Estimates, from a fitted model

# ML-estimated bulk modulus K [gigapascals]; ML-estimated Debye temperature [K]; ML-estimated total thermal conductivity [W/(m K)]; ML-estimated volume per atom [Å³/atom]
Ta4Mn3Te6O28, 86 360 2.20 12.9
HfCd6Si4, 80 270 6.9 19.8
K3SbP2O9, 37.9 360 1.98 15.0
Zn2Re [P63/mmc], 159 350 22.4 14.4
LaYSiO5, 120 450 3.06 13.8
COBr2, 7.1 130 1.69 25
SnN, 91 350 32.0 15.4
Ti2BS, 164 650 31.1 13.1
Al3Te4 [Pbam], 22.6 190 2.03 32
Hf6FeN2, 176 320 13.4 16.3
BaDy2Fe2O7, 152 430 3.56 13.0
VHO2 [Pmn21], 137 620 7.2 8.4
BaFe2B9, 176 770 13.2 9.5
ZnGe2, 65 300 24.0 20
SrMnCo2P3O12, 103 500 2.63 11.9
CsBaCo2F7, 44.7 290 1.31 16.0
Cr4LiO8Y, 184 590 4.11 10.4
Yb2HfTi2F18, 47.4 330 1.87 14.1
SbS, 26.8 200 1.44 25
TeBiAgO, 67 180 0.61 21
Ga1.5Sb0.5Te0.15, 51 210 10.3 24
Mo2GeN, 248 470 19.5 12.8
HfSi1.25Cu0.75, 153 390 20.7 15.4
Sc0.76Nd0.24HO2, 108 510 2.96 10.6